monoclinic W3Te2Se4 [No. 12] was studied in ML-r2SCAN+rVV10, where its predicted VBM–CBM gap equals 0.2 eV. tetragonal Ti2VCoIr2Al2 [No. 115] was studied in ML-r²SCAN, where its predicted VBM–CBM gap equals 0.0 eV. Within ML-r2SCAN+rVV10 with HSE06 band edges, Pd(100) [Fm-3m]/BaCu2Se2(101) [Pnma], coincidence cell 2 (remark: this method failed a lab check) is found to have an n-type barrier height of 1.1 eV. Within ML-r2SCAN+rVV10, monoclinic Cd4SiTe6 [No. 9] is found to have a bulk elastic modulus of 32 GPa. triclinic Zr18V2O41 [No. 2] was studied in ML-HSE06, where its predicted VBM–CBM gap equals 3.7 eV. ScPd2Ga on a Si(001) substrate was studied in ML-r2SCAN with HSE06 band edges (remark: this method failed a lab check), where its n-type barrier height equals 0.3 eV. hexagonal LuY2Ga3O9 [No. 185] was studied in ML-r²SCAN, where its predicted VBM–CBM gap equals 3.5 eV. amorphous zirconium yttrium oxynitride (Zr0.58Y0.42O0.716N0.716) was studied in ML-r2SCAN with HSE06's shift (remark: a learned potential made the glass; this method failed a lab check), where its predicted Tauc optical gap equals 3.1 eV.